Output of a DFT surrogate for possibly hypothetical materials

When Se19H14N4OS [C2/c] is calculated with ML-HSE06, the predicted band gap is 2.3 eV. We ran ML-HSE06 on Ni2ZnO4 [I4_1/a] and found that its predicted band gap is 1.6 eV. When Ga3Ge3AsSBr10 [P3m1] is calculated with ML-HSE06, the predicted band gap is 2.4 eV. We ran ML-HSE06 on Sn2LaMg3O8 [P1] and found that its predicted band gap is 2.3 eV. When VNd7O4Se8 [Pbam] is calculated with ML-HSE06 (remark: 4f levels left out), the predicted band gap is 2.2 eV. We ran ML-HSE06 on Ge2SbAs3 [Pmc2_1] and found that its predicted band gap is 1.0 eV. When Sc2GeSe2 [P-3m1] is calculated with ML-HSE06+D3, the predicted band gap is 0.0 eV. When Zr2Te3 [R-3m] is calculated with ML-HSE06, the predicted band gap is 0.0 eV. We ran ML-HSE06 on CsAg2VSeS3 [Pna21] and found that its predicted band gap is 1.8 eV. We ran ML-HSE06 on Mo3Sc6Dy2Rb10O26 [P4_2/mnm] (remark: 4f levels left out) and found that its predicted band gap is 2.9 eV. When RbAlF3 [P-1] is calculated with ML-HSE06, the predicted band gap is 4.5 eV. We ran ML-GW (G0W0 from r2SCAN) on Sn3Ba4O10 [I4/mmm] and found that its predicted band gap is 3.6 eV.